Machine-learning estimates, not calculations

compound, functional, remark, separation work [J/m^2]
film of Pm-3m Na3OCl(100) on F-43m ScAuSn(110), surrogate r2SCAN+rVV10, -, 1.55
film of Pm-3m TbHg(111) on Fm-3m Co2FeAl(111), surrogate r2SCAN+rVV10, -, 3.43
film of Pm-3m TmAu(100) on P-3m1 Li2CeP2(0001), surrogate r2SCAN+rVV10, this method failed a lab check: work of separation, 1.6
film of P-3m1 Sc2C(0001) on Pm-3m SrHg(111), surrogate r2SCAN+rVV10, -, 1.94
film of Im-3m Ta(110) on Pm-3m Ti3AlC(100), surrogate r2SCAN+rVV10, -, 4.29
film of I4/mmm TiH2(112) on Fm-3m Ag(110), surrogate r2SCAN+rVV10, -, 1.69
film of Pbcn V2C(110) on Fd-3m LaNi2(100), surrogate r2SCAN+rVV10, -, 3.94
film of Pbam Ti9Se2(100) on Pnma LaBO3(101), surrogate r2SCAN+rVV10, this method failed a lab check: work of separation, 1.34